Surrogate-model predictions for real and hypothetical materials (not calculations)

Formula  Space group  System  Theory  Ionization potential (IP) [eV]
Ac6SeO12 (11-20)  R-3  from the bulk band edges  ML-DFT-r2SCAN  3.72
Be15VO16  P1  (101) surface, from the bulk band edges  ML-DFT-HSE06  4.09
Mn2WN3 (010)  Cm  from the bulk band edges  ML-DFT-HSE06  4.56
RbBe3TaO6  P-1  (1-10) surface, from the bulk band edges  ML-DFT-r2SCAN  6.27
Mg4ZrN4 (110)  Cm  from the bulk band edges  ML-DFT-HSE06  4.63
CaNb2O6 (001)  C2/m  from the bulk band edges  ML-DFT-HSE06  6.75
PdOF2 (010)  Cc  from the bulk band edges  ML-DFT-HSE06  9.38
C18H12N4 (001)  Pmmn  from the bulk band edges  ML-DFT-HSE06  5.99